Surrogate-model predictions

1. 2H-molybdenum disulphide (space group P6_3/mmc), complex formed by an oxygen dopant on a sulfur site and a sodium dopant on a molybdenum site (OS–NaMo): ML-HSE06 (remark: shallow levels aren't counted) double acceptor level (−1/−2) above E_v 0.76 eV
2. cubic yttria, complex formed by a vacancy on the oxygen sublattice and a cadmium dopant on an yttrium site (VO–CdY): ML-predicted HSE06 (remark: shallow levels aren't counted) double acceptor level (−1/−2) above E_v 5.23 eV
3. InGaZnO4 (space group P2/m), As on In's site next to Mg on Ga's site, an ordered alloy: ML-estimated HSE06 (remark: shallow levels aren't counted) transition level (+1/−1) above E_v 2.8 eV
4. β-Ga2O3 (space group C2/m), Be on Ga's site next to Nb on Ga's site: ML-HSE06 (remark: shallow levels aren't counted) acceptor level (0/−1) above E_v 4.05 eV
5. α-quartz germania (space group P3_121), complex formed by a hafnium dopant on a germanium site and a carbon dopant on an oxygen site (HfGe–CO): ML-predicted HSE06 (remark: shallow levels aren't counted) transition level (+4/+3) above E_v 0.83 eV
6. monoclinic HZO (HfZrO4) (space group Pc), complex formed by a strontium dopant on a zirconium site and a strontium dopant on a hafnium site (SrZr–SrHf), ordered arrangement of the alloy atoms: ML-HSE06 (remark: shallow levels aren't counted) double donor level (+2/+1) above E_v 0.41 eV
7. 2H-WS2 (space group P63/mmc), B on W's site next to O on S's site: ML-HSE06 (remark: shallow levels aren't counted) acceptor level (0/−1) above E_v 0.19 eV
8. m-zirconium dioxide, complex formed by a vacancy on the zirconium sublattice and a silicon dopant on an oxygen site (VZr–SiO): ML-HSE06 (remark: shallow levels aren't counted) acceptor level (0/−1) above E_v 3.53 eV
9. wurtzite GaN (space group P63mc), Hf on Ga's site next to Mn on Ga's site: ML-predicted HSE06 (remark: shallow levels aren't counted) double donor level (+2/+1) above E_v 0.41 eV
10. bixbyite indium(III) oxide, complex formed by a calcium dopant on an indium site and a carbon dopant on an oxygen site (CaIn–CO): estimated HSE06 (remark: shallow levels aren't counted) transition level (+5/+3) above E_v 2.01 eV
11. ZB indium(III) phosphide, complex formed by potassium at an interstitial site and a potassium dopant on an indium site (K_i–K_In): ML-HSE06 (remark: shallow levels aren't counted) acceptor level (0/−1) above E_v 0.27 eV
12. 4H-silicon carbide, complex formed by a tin dopant on a silicon site and a gallium dopant on a carbon site (SnSi–GaC): ML-HSE06 (remark: shallow levels aren't counted) donor level (+1/0) above E_v 0.74 eV